Surrogate-model predictions

Ta4AlC3(0001) deposited on Nb3Au(100) / estimated r2SCAN+rVV10 / work of separation: 4.8 J/m²
Na3AgO2(001) deposited on CaHCl(001) / estimated r2SCAN+rVV10 / work of separation: 0.26 J/m²
CuAlTe2(110) deposited on RbNdS2(10-14) / estimated r2SCAN+rVV10 / work of separation: 0.45 J/m²
CoGe(001) deposited on Ir4Si5(001) / estimated r2SCAN+rVV10 / work of separation: 4 J/m²
BaO2(001) deposited on KMgF3(110) / estimated r2SCAN+rVV10 / work of separation: 0.5 J/m²
Ta2N(0001) deposited on Ge2ON2(010) / estimated r2SCAN+rVV10 (remark: this method failed a lab check: work of separation) / work of separation: 4.89 J/m²
Ba4Ta2O9(0001) deposited on hexagonal MoTe2(0001) / estimated r2SCAN+rVV10 / work of separation: 0.27 J/m²
KBr(110) deposited on ZrSe3(001) / estimated r2SCAN+rVV10 / work of separation: 0.24 J/m²
V3B4(001) deposited on HoTe(100) / estimated r2SCAN+rVV10 / work of separation: 2.44 J/m²
I4/mmm VNi3(001) on Fd-3m Ge(111) / estimated r2SCAN+rVV10 (remark: this method failed a lab check: work of separation) / work of separation: 3.16 J/m²
PdGa(110) deposited on AgAlO2(10-10) / estimated r2SCAN+rVV10 (remark: this method failed a lab check: work of separation) / work of separation: 1.23 J/m²
AgMg(110) deposited on LaAlO3(11−20) (rhombohedral perovskite type) / estimated r2SCAN+rVV10 (remark: this method failed a lab check: a work of adhesion's change between two substrates) / work of separation: 1.3 J/m²
TiO2(101) (P4_2/mnm) deposited on SnSe(100) (Pnma) / estimated r2SCAN+rVV10 / work of separation: 0.41 J/m²
ZrC(100) deposited on ilmenite-type CaSnO3(10-14) / estimated r2SCAN+rVV10 (remark: this method failed a lab check: work of separation) / work of separation: 1.5 J/m²
Cr5B3(001) deposited on YB2(11-20) / estimated r2SCAN+rVV10 / work of separation: 4.55 J/m²
Cu2CdGeTe4(110) deposited on Sb2Te3(0001) / estimated r2SCAN+rVV10 / work of separation: 0.3 J/m²
ScB2(11-20) deposited on Pt3Te4(0001) / estimated r2SCAN+rVV10 / work of separation: 1.61 J/m²
Pd(001) deposited on Li2O(111) (antifluorite type) / estimated r2SCAN+rVV10 (remark: this method failed a lab check: a work of adhesion's change between two substrates) / work of separation: 0.99 J/m²
YPt2(110) deposited on PdAs2(110) / estimated r2SCAN+rVV10 / work of separation: 2.68 J/m²
Ti3InN(100) deposited on LiZn(100) / estimated r2SCAN+rVV10 / work of separation: 3.01 J/m²
YZn(100) deposited on Cu2ZnSnS4(100) / estimated r2SCAN+rVV10 (remark: this method failed a lab check: work of separation) / work of separation: 3.05 J/m²
Ag(001) deposited on PbO(001) (litharge type) / estimated r2SCAN+rVV10 (remark: this method failed a lab check: a work of adhesion's change between two substrates) / work of separation: 0.7 J/m²
Ru(0001) on Zr-ended SrZrO3(010) (orthorhombic perovskite structure) / estimated r2SCAN+rVV10 (remark: this method failed a lab check: a work of adhesion's change between two substrates) / work of separation: 1.7 J/m²
ThN(100) deposited on Ir(111) / estimated r2SCAN+rVV10 / work of separation: 3.69 J/m²
BaO2(001) deposited on CuBSe2(101) / estimated r2SCAN+rVV10 / work of separation: 0.52 J/m²
CoPt(101) deposited on Ni3C(10-14) / estimated r2SCAN+rVV10 / work of separation: 3.88 J/m²
TiH2(112) deposited on TiIr3(110) / estimated r2SCAN+rVV10 / work of separation: 3.96 J/m²
Pr(0001) deposited on Sr4As2O(001) / estimated r2SCAN+rVV10 (remark: this method failed a lab check: work of separation) / work of separation: 0.95 J/m²
CuAl2(101) deposited on Ti6O(10-10) / estimated r2SCAN+rVV10 / work of separation: 3.86 J/m²
Na(110) deposited on VC(001) (rock salt type) / estimated r2SCAN+rVV10 (remark: this method has passed no lab check, and failed one on pairs that react) / work of separation: 1.13 J/m²
Pd3S(111) deposited on ZrSi(001) / estimated r2SCAN+rVV10 / work of separation: 4.06 J/m²
Zr3Al3C5(0001) deposited on RbYS2(0001) / estimated r2SCAN+rVV10 (remark: this method failed a lab check: work of separation) / work of separation: 0.38 J/m²